Estimates from a network trained on simulations for known or invented materials

ML-r2SCAN+rVV10 with HSE06 band edges predicts that Cmcm Pd3S(001) on P21/c Ca3WO6(001) (remark: this method failed a lab check) has a ΦBn of 1.6 eV.
ML-r2SCAN+rVV10 with HSE06 band edges gives hexagonal Pd2Ge(10-10) on a cubic CeO2(110) substrate (remark: this method failed a lab check) a ΦBn of 0.8 eV.
ML-r2SCAN+rVV10 with HSE06 band edges predicts that trigonal Sb2Te(0001) on a tetragonal Cu2HgGeS4(103) substrate, lattice match 2 (remark: this method failed a lab check) has a ΦBn of 0.4 eV.
ML-r2SCAN+rVV10 with HSE06 band edges gives cubic LaSb(100) on an orthorhombic Al2TiO5(010) substrate (remark: this method failed a lab check) a ΦBn of 0.4 eV.
ML-r2SCAN+rVV10 with HSE06 band edges predicts that Pnma PtGe(001) on P-3m1 ZrSe2(0001) (remark: this method failed a lab check) has a ΦBn of 0.1 eV.
ML-r2SCAN+rVV10 with HSE06 band edges predicts that AlB2-type YSi2(10-10) on a cubic MgAl2O4(111) substrate, lattice match 3 (remark: this method failed a lab check) has a ΦBn of 3.0 eV.
ML-r2SCAN+rVV10 with HSE06 band edges gives bcc V(110) on an orthorhombic Y3TaO7(010) substrate, lattice match 2 (remark: this method failed a lab check) a ΦBn of 1.1 eV.
ML-r2SCAN+rVV10 with HSE06 band edges predicts that P63/mmc V2GaC(0001) on P63mc CdS(10-10) (remark: this method failed a lab check) has a ΦBn of 0.2 eV.
ML-r2SCAN+rVV10 with HSE06 band edges gives fluorite-type NiSi2(111) on a perovskite GdGaO3(001) substrate (remark: this method failed a lab check; 4f levels left out) a ΦBn of 1.8 eV.
ML-r2SCAN+rVV10 with HSE06 band edges predicts that tetragonal TaO2(100) on a palmierite-type Ba3P2O8(0001) substrate (remark: this method failed a lab check) has a ΦBn of 5.5 eV.
ML-r2SCAN+rVV10 with HSE06 band edges predicts that P63/mmc Zr(0001) on Fm-3m SrO(100) (remark: this method failed a lab check) has a ΦBn of 0.4 eV.
ML-r2SCAN+rVV10 with HSE06 band edges gives tetragonal TiAl(110) on a cubic RbCaF3(100) substrate (remark: this method failed a lab check) a ΦBn of 1.8 eV.
ML-r2SCAN+rVV10 with HSE06 band edges predicts that β-Mo2N(001) on an α-SeO2(100) substrate (remark: this method failed a lab check) has a ΦBn of 2.3 eV.
ML-r2SCAN+rVV10 with HSE06 band edges predicts that cubic TaN(100) on a tetragonal K2PtCl4(111) substrate (remark: this method failed a lab check) has a ΦBn of 0.7 eV.
ML-r2SCAN+rVV10 with HSE06 band edges predicts that AlB2-type YSi2(10-11) on a cubic SiC2N4(100) substrate (remark: this method failed a lab check) has a ΦBn of 3.0 eV.
ML-r2SCAN+rVV10 with HSE06 band edges predicts that cubic CoSi(110) on a perovskite YScO3(001) substrate (remark: this method failed a lab check) has a ΦBn of 2.7 eV.
ML-r2SCAN+rVV10 with HSE06 band edges gives bcc Cr(100) on an enargite Cu3AsS4(110) substrate (remark: this method failed a lab check) a ΦBn of 0.5 eV.
ML-r2SCAN+rVV10 with HSE06 band edges gives orthorhombic Cr3C2(001) on a rhombohedral AlF3(11-20) substrate, lattice match 4 (remark: this method failed a lab check) a ΦBn of 3.3 eV.
ML-r2SCAN+rVV10 with HSE06 band edges gives fcc Ag(100) on a cubic RbF(100) substrate, lattice match 2 (remark: this method failed a lab check) a ΦBn of 3.3 eV.
ML-r2SCAN+rVV10 with HSE06 band edges predicts that tetragonal FePt(101) on a rhombohedral BaTiF6(11-20) substrate (remark: this method failed a lab check) has a ΦBn of 0.7 eV.
ML-r2SCAN+rVV10 with HSE06 band edges predicts that P6/mmm La10Si8O3(10-10) on P21/c SrBiO3(10-1) (remark: this method failed a lab check) has a ΦBn of -0.2 eV.
ML-r2SCAN+rVV10 with HSE06 band edges gives hexagonal MoC(10-11) on a hexagonal AlN(0001)A substrate (remark: this method failed a lab check) a ΦBn of 2.7 eV.
ML-r2SCAN+rVV10 with HSE06 band edges gives tetragonal WSi2(110) on a X1-La2SiO5(010) substrate (remark: this method failed a lab check) a ΦBn of 2.4 eV.
ML-r2SCAN+rVV10 with HSE06 band edges gives Im-3m Ta(100) on P-4m2 AlInAs2(112) [zincblende (110)] (remark: this method failed a lab check) a ΦBn of 0.7 eV.
ML-r2SCAN+rVV10 with HSE06 band edges predicts that Fm-3m NbC(100) on I4/mmm Ba3In2O6(001) (remark: this method failed a lab check) has a ΦBn of -0.4 eV.
ML-r2SCAN+rVV10 with HSE06 band edges predicts that L12 NbIr3(110) on an orthorhombic GeS(001) substrate (remark: this method failed a lab check) has a ΦBn of 1.0 eV.
ML-r2SCAN+rVV10 with HSE06 band edges predicts that Fd-3m LuIr2(110) on Pm-3m CsPbF3(110) (remark: this method failed a lab check) has a ΦBn of 1.4 eV.
ML-r2SCAN+rVV10 with HSE06 band edges predicts that MAX-phase Ti2AlN(0001) on a monoclinic CaTiSiO5(100) substrate (remark: this method failed a lab check) has a ΦBn of 0.4 eV.
ML-r2SCAN+rVV10 with HSE06 band edges gives tetragonal CuAl2(101) on a paraelectric BaAl2O4(0001) substrate (remark: this method failed a lab check) a ΦBn of 1.1 eV.
ML-r2SCAN+rVV10 with HSE06 band edges gives P6/mmm NbAu2(10-10) on Fm-3m NaCl(100) (remark: this method failed a lab check) a ΦBn of 1.3 eV.
ML-r2SCAN+rVV10 with HSE06 band edges predicts that hexagonal Ti(0001) on a cubic BaS(100) substrate (remark: this method failed a lab check) has a ΦBn of 0.0 eV.
ML-r2SCAN+rVV10 with HSE06 band edges gives hexagonal NbN(10-11) on a β-Zr2N2S(0001) substrate (remark: this method failed a lab check) a ΦBn of -0.2 eV.